Output of a DFT surrogate:

We ran ML-PBEsol on Ge1 S2 Sc4 [Cmcm, no. 63] and found that its electrical resistivity at 300 K is 81 μΩ cm.
When LaBi2PtAu2 [P21/m] is calculated with ML-r2SCAN, the electrical resistivity at 300 K is 62 μΩ cm.
We ran ML-PBEsol on Al1 Cu1 Ga1 Ni1 [P21212, no. 18] and found that its electrical resistivity at 300 K is 8.1 μΩ cm.
We ran ML-PBEsol on Ba1 La1 O2 [Pm, no. 6] and found that its electrical resistivity at 300 K is 39.8 μΩ cm.
We ran ML-r2SCAN on Al2 Cu1 Rh1 [P21/m, no. 11] and found that its electrical resistivity at 300 K is 12.3 μΩ cm.
We ran ML-r2SCAN on In1 Sc1 Sn1 [Cmcm, no. 63] and found that its electrical resistivity at 300 K is 21.9 μΩ cm.
When Ga1 In1 N4 W3 [P3m1, no. 156] is calculated with ML-r2SCAN, the electrical resistivity at 300 K is 27.6 μΩ cm.
When Ir4Pt3Si2 [R-3m] is calculated with ML-r2SCAN, the electrical resistivity at 300 K is 10.8 μΩ cm.
When N1 Nb1 Zr1 [P4/nmm, no. 129] is calculated with ML-r2SCAN, the electrical resistivity at 300 K is 23.2 μΩ cm.
We ran ML-PBEsol with spin–orbit coupling on Ni3SnGe2 [P6/mmm] and found that its electrical resistivity at 300 K is 11.0 μΩ cm.
We ran ML-r2SCAN on Ba2 Ir1 [I4/mmm, no. 139] and found that its electrical resistivity at 300 K is 48 μΩ cm.
When CoGa9 [P4/mmm] is calculated with ML-r2SCAN, the electrical resistivity at 300 K is 22.6 μΩ cm.
We ran ML-r2SCAN on Cu2 Li1 P2 Pr1 [P-3m1, no. 164] and found that its electrical resistivity at 300 K is 40.3 μΩ cm.
We ran ML-r2SCAN on H2 O1 Sc2 [P63/mmc, no. 194] and found that its electrical resistivity at 300 K is 29.8 μΩ cm.
We ran ML-r2SCAN on Cu1 Ni2 Si1 Zn2 [Cmmm, no. 65] and found that its electrical resistivity at 300 K is 9.8 μΩ cm.
We ran ML-r2SCAN on LaRh4B4 [P42/nmc] and found that its electrical resistivity at 300 K is 76 μΩ cm.
We ran ML-r2SCAN on B2 Fe2 Os1 Y1 [R-3m, no. 166] and found that its electrical resistivity at 300 K is 64 μΩ cm.
We ran ML-r2SCAN on VBi [P4/nmm] and found that its electrical resistivity at 300 K is 52 μΩ cm.
When Au2 Ca1 Cu5 Ni5 Zn5 [Cm, no. 8] is calculated with ML-r2SCAN, the electrical resistivity at 300 K is 9.6 μΩ cm.
We ran ML-r2SCAN on Ge1 Ni16 P5 [P-1, no. 2] and found that its electrical resistivity at 300 K is 42.7 μΩ cm.
When Fe1 Ni4 Sb1 Te2 [Pc, no. 7] is calculated with ML-r2SCAN, the electrical resistivity at 300 K is 46.5 μΩ cm.
We ran ML-PBEsol on P1 Sc2 Zn1 [Amm2, no. 38] and found that its electrical resistivity at 300 K is 37.6 μΩ cm.
We ran ML-r2SCAN on Hf8Nb2Sn2Sb17Au [P-4m2] and found that its electrical resistivity at 300 K is 50 μΩ cm.
We ran ML-PBEsol with spin–orbit coupling on Y2Ir2Sn [P4/mbm] and found that its electrical resistivity at 300 K is 59 μΩ cm.